Approximate values: calculated results with some random noise added.

Approximate HSE06 puts the dopant energy at the interface relative to that in bulk GaAs for Mn replacing Ga or In at the interface of In0.5Ga0.5P grown on GaAs(001) (impurity sheet density 1.56×10¹⁴ cm⁻²) at -0.23 eV.
Estimated charge-state transition level (+1/0) referenced to the VBM for a platinum–carbon defect pair (Pt_Si–C_i) in diamond cubic silicon (remark: Pt_Si–C_i(0) can rearrange into a lower defect; the host may rearrange around Pt_Si–C_i(0); Pt_Si–C_i can rearrange into a lower defect) (approximate HSE06): about 0.13 eV.
The approximate r2SCAN+rVV10 with HSE06 band edges functional places the CBO (BeSe relative to AlInAs2) for cubic BeSe(110) on a tetragonal AlInAs2(100) [zincblende (110)] substrate at 1.03 eV.
In approximate HSE06, the migration barrier within the (0 0 1) plane associated with interstitial boron (B_i) diffusion in orthorhombic disilicon dinitride oxide (Cmc2_1, 1- charge state) is 3.75 eV.
The value we adopt for the approximate r2SCAN+rVV10 with HSE06 band edges VBO (PtSeTe relative to PtTe2) of PtTe2 on PtSeTe (remark: this method failed a lab check: barrier for holes) is -0.2 eV.
Density functional theory with approximate r2SCAN+rVV10 puts the work of separation (WoS) for the BeO(11−20)/Ag(001) interface (remark: this method failed a lab check: a work of adhesion's change between two substrates) at 1.04 J m-2.
The short answer is that the approximate r2SCAN pairing energy (energy released on pairing) for B_Ga^0 + Se_As^+1 → (B_Ga–Se_As)^+1 for a boron–selenium defect pair (B_Ga–Se_As) in zinc-blende gallium arsenide (F-43m) is -0.61 eV.
Next is a beryllium–selenium defect pair (Be_Ga–Se_As) in zinc-blende gallium arsenide (F-43m), where approximate HSE06 puts the pairing energy (energy released on pairing) for neutral defects at about 1.58 eV.
Applied to a magnesium–niobium defect pair (Mg_Ti–Nb_Ti) in tetragonal strontium titanate (remark: sensitive to the host's soft mode; the perfect host can distort, which the reference lacks; the host may rearrange around Mg_Ti–Nb_Ti(+1)), approximate HSE06 gives the charge-state transition level (+1/-1) referenced to the VBM as 0.4 eV.
